Surrogate-model predictions

According to estimated DFT-HSE06, F_N-C_B in h-BN (remark: shallow levels aren't counted) has a trap depth E_c − E_t (-/0) of 1.78 eV.
At the estimated DFT-HSE06 level, W_Hf-C_O in m-HfO2 (remark: shallow levels aren't counted) shows a trap depth E_c − E_t (6+/8+) of 4.36 eV.